Source of all values: a machine-learned model estimating the named method's output, not calculations or measurements. Some random noise has been added.

The neutral-state binding energy obtained with ML-predicted HSE06 for Zr on the Ge sublattice next to vanadium occupying one Si site in SiGe, ordered as zinc blende (the real alloy is random) is about 1.9 eV.
If you need the pairing energy (isolated neutral defects minus neutral pair, positive if bound) for the 1NN complex of the N-on-O substitution with the Sn-on-Hf substitution in polar orthorhombic HfO2, ML-predicted HSE06 gives 0.32 eV.
The entry for a defect pair in In2O3 (Ia-3) with the P_O substitutional defect next to one S atom in an interstitial position (remark: all defects neutral) records the ML-predicted HSE06 defect-pair binding energy as 1.6 eV.
Evaluating the neutral-state binding energy for the C_i defect with interstitial W as its nearest neighbour in SiGe with ML-predicted HSE06 gives 1.1 eV.
Note that the ML-predicted HSE06 defect-pair binding energy (all species neutral, positive for attraction) for the Li_Si substitutional defect paired with Ta at an interstitial site at nearest-neighbour distance in SiGe, ordered as zinc blende (the real alloy is random) is 2.3 eV.
In ML-predicted HSE06, the pair binding energy associated with the Mn_Si substitutional defect as a nearest neighbour of the S-on-Ge substitution in SiGe (remark: all defects neutral) is about 2.4 eV.
ML-predicted HSE06 | a single Au interstitial bound to a vacant site bordered by three C in substitutional positions in Ge (remark: all defects neutral) | interstitial-to-cluster binding energy | 4.51 eV
Q: What is the ML-predicted HSE06 interstitial-to-cluster binding energy for an extra Li atom between lattice sites added to a dopant-vacancy complex of composition C2V in germanium (remark: all defects neutral)? A: about 3.1 eV.
Modelling an interstitial H atom and interstitial Al side by side in cuprite Cu2O with ML-predicted HSE06, one finds that the pair binding energy (neutral charge states, negative if unbound) is 1.9 eV.
Evaluating the defect-pair binding energy (all species neutral, positive for attraction) for the N interstitial directly beside an extra Cl atom between lattice sites in InP (F-43m) with ML-predicted HSE06 gives 1.84 eV.
The predicted interfacial work of separation (both surfaces relaxed, impurity retained by the one that binds it more strongly) for In(101) in contact with orthorhombic perovskite-type YAlO3(100) across an interface containing 2.6e14 atoms/cm² of F (remark: not checked against measurements), using ML-predicted r2SCAN, is 1.08 J/m2.
In the case of the Hf_i defect and one Cr atom in an interstitial position on neighbouring sites in zinc-blende GaAs, the binding energy (cost of moving the two defects far apart, all species neutral) from ML-predicted HSE06 is 1.4 eV.
In the ML-predicted HSE06 description of a complex of the V_F defect and substitutional Sb on the Ca site at nearest-neighbour separation in CaF2 (Fm-3m), the binding energy (drop in energy from two distant neutral defects to one neutral pair) is -0.2 eV.
